Rough figures, taken from calculations and perturbed at random

Calculations on La on Zr's site next to Y on Zr's site in monoclinic ZrO2 (P21/c) with approximate HSE06 hybrid DFT (remark: the host may rearrange around La_Zr–Y_Zr(+2); the host may rearrange around La_Zr(+2); the host may rearrange around Y_Zr(+1)) yield a binding energy (positive if they attract) (Fermi level at the host's own trapped hole's level) of 0.92 eV.